Q: What does ML-DFT-r2SCAN give for Zr3Al4 (Ia-3d)?
A: The estimated E_gap is 0.00 eV.